ML-r2SCAN+rVV10 gives monolayer WSi2N4 on Rh(110) a unrelaxed work of separation of 0.83 J/m². ML-r2SCAN+rVV10 predicts that amorphous Al46Ti34Zr14La6 oxide (remark: a learned potential made the glass) has a Young's modulus of 134 GPa. ML-r2SCAN+rVV10 gives Cs2Mg2ICl5 (#38) a mean electron effective mass of 0.38 electron masses. ML-PBEsol+U predicts that BiScCrO7 (#147) (remark: without LO-TO splitting) has a highest zone-center phonon frequency of 899 cm⁻¹.